Machine-learning estimates, not calculations

estimated HSE06 run on monoclinic hafnia in P2_1/c, no. 14, Li-Li pair (Li_Hf–Li_i) (remark: shallow levels aren't counted) finished: charge-state transition level (0/1+) referenced to the VBM = 0.76 eV
ML-estimated HSE06 run on bixbyite indium(III) oxide, Ga-Re pair (Ga_In–Re_In) (remark: shallow levels aren't counted) finished: charge-state transition level (1+/2+) referenced to the VBM = 2.32 eV
estimated HSE06 run on wurtzite AlN in P63mc, Cd on Al's site next to Ti on Al's site (remark: shallow levels aren't counted) finished: acceptor ionization energy (1-/0) = 4.11 eV
surrogate HSE06 run on α-calcium fluoride, Hf-Mg pair (Hf_Ca–Mg_Ca) (remark: shallow levels aren't counted) finished: charge-state transition level (0/1+) referenced to the VBM = 7.92 eV
ML-predicted HSE06 run on 2H-tungsten diselenide, Al-vacancy pair (Al_W–V_Se) finished: binding energy for Fermi energy at the valence band edge (energy released on pairing) = 0.9 eV
estimated HSE06 run on rock-salt magnesia, P-Cr pair (P_Mg–Cr_i) (remark: shallow levels aren't counted) finished: acceptor ionization energy (1-/0) = 5.12 eV
ML-HSE06 run on cubic zinc(II) selenide, Hf-La pair (Hf_Zn–La_Zn) finished: binding energy for (Hf_Zn–La_Zn)^3+ formed from Hf_Zn^2+ + La_Zn^1+ (energy released on pairing) = -0.54 eV
ML-estimated HSE06 run on diamond cubic Si in Fd-3m, Pd on Si's site next to Sn on Si's site finished: binding energy for Fermi energy at the conduction band edge (energy released on pairing) = 0.13 eV
ML-estimated HSE06 run on zinc-blende indium(III) phosphide in F-43m, no. 216, Fe-Ta pair (Fe_In–Ta_In) finished: binding energy for (Fe_In–Ta_In)^1+ formed from Fe_In^1- + Ta_In^2+ (energy released on pairing) = 0.66 eV
surrogate HSE06 run on ZB gallium(III) arsenide, O-P pair (O_As–P_As) finished: binding energy for (O_As–P_As)^1+ formed from O_As^1+ + P_As^0 (energy released on pairing) = 0.1 eV
surrogate HSE06 run on wurtzite beryllia in P6_3mc, no. 186, K-Fe pair (K_Be–Fe_i) (remark: shallow levels aren't counted) finished: charge-state transition level (3-/1-) under the CBM = 0.55 eV
ML-predicted HSE06 run on 4H-silicon carbide, S-K pair (S_C–K_i) (remark: shallow levels aren't counted) finished: charge-state transition level (1+/2+) under the CBM = 1.08 eV
ML-r2SCAN run on zinc-blende ZnS in F-43m, no. 216, W_i migration, charge state +2 finished: migration barrier = 1.07 eV
surrogate HSE06 run on C in Fd-3m, interstitial Be next to interstitial H finished: binding energy for neutral pair from neutral constituents (energy released on pairing) = 2.39 eV
ML-estimated HSE06 run on Si2N2O in Cmc21, Hf on Si's site next to Te on O's site (remark: shallow levels aren't counted) finished: charge-state transition level (0/1+) referenced to the VBM = 1.59 eV
ML-HSE06 run on copper(I) oxide in Pn-3m, no. 224, Li-Zr pair (Li_Cu–Zr_Cu) (remark: shallow levels aren't counted) finished: acceptor ionization energy (1-/0) = 1.98 eV
ML-predicted HSE06 run on HZO in Pc, no. 7, Ga-In pair (Ga_Hf–In_Hf), an ordered alloy (remark: shallow levels aren't counted) finished: charge-state transition level (4-/2-) referenced to the VBM = 5.4 eV
ML-predicted HSE06 run on α-aluminum oxide, Sc-Mn pair (Sc_Al–Mn_i) finished: binding energy for (Sc_Al–Mn_i)^0 formed from Sc_Al^0 + Mn_i^0 (energy released on pairing) = 0.54 eV
ML-HSE06 run on h-BN in P63/mmc, Mo on B's site next to interstitial H (remark: shallow levels aren't counted) finished: acceptor ionization energy (1-/0) = 4.82 eV
surrogate r2SCAN run on diamond-cubic germanium in Fd-3m, no. 227, diffusion of the Sn_Ge-V_Ge complex, charge state -2 finished: migration barrier = 1.14 eV
ML-estimated HSE06 run on zinc-blende CdTe in F-43m, Br on Te's site next to Nb on Cd's site finished: binding energy for (Br_Te–Nb_Cd)^1+ formed from Br_Te^1+ + Nb_Cd^0 (energy released on pairing) = 0.23 eV
surrogate HSE06 run on wurtzite gallium(III) nitride in P6_3mc, no. 186, Cd-Se pair (Cd_Ga–Se_N) finished: binding energy for (Cd_Ga–Se_N)^1+ formed from Cd_Ga^0 + Se_N^1+ (energy released on pairing) = 0.24 eV
ML-estimated r2SCAN run on rhombohedral yttrium oxyfluoride in R-3m, no. 166, diffusion of the Sr_Y-V_Y complex, charge state -4 finished: migration barrier = 2.94 eV
ML-estimated HSE06 run on anatase (titania), C-N pair (C_i–N_i) finished: binding energy for (C_i–N_i)^1- formed from C_i^0 + N_i^1- (energy released on pairing) = 1.42 eV